Output of a DFT surrogate for possibly hypothetical materials

ML-HSE06 with spin–orbit coupling run on InP0.4375Sb0.5625/In0.375Al0.625As0.375Sb0.625 on GaSb(001) (remark: this method failed a lab check) finished: hole barrier from the first layer into the second = 0.21 eV
ML-LDA run on ThPdCu (P-62m), neutral Th vacancy, Th-rich finished: formation energy = 2.98 eV
ML-r²SCAN run on AlCr₉Ga₂O₁₈ (No. 88) finished: mean electron effective mass = 4.6 electron masses
ML-HSE06 run on GeSO (No. 72), (110)-oriented surface, from the bulk band edges finished: ionization potential = 7.73 eV
ML-r²SCAN run on GeSiTe glass (atomic ratio Ge:Si:Te = 31:29:40) (remark: a learned potential made the glass) finished: static dielectric constant = 18.3
ML-r²SCAN run on Cd2GaO4 (Pmma), (100) surface finished: surface energy = 0.80 J/m²
ML-HSE06 run on Ba2MgV2Si4O14 (Pm) finished: electronic permittivity = 2.96
ML-RPBE run on BaIn₂Te₂S₂ (No. 66), (011)-oriented surface finished: adsorption energy of H by RPBE = 0.78 eV